# A fitted model's guesses for materials that may not exist (not calculations)

formula  theory  remark  result
bilayer MnCl2  ML-r²SCAN+rVV10  this method failed a lab check  work of adhesion (Wad) 0.188 J m-2
a-Ti0.8Zr0.2O2 on SiGe  ML-r²SCAN with hybrid band edges  a learned potential made the glass; this method failed a lab check  conduction band offset Ec(Ti0.8Zr0.2O2) − Ec(SiGe) 0.56 eV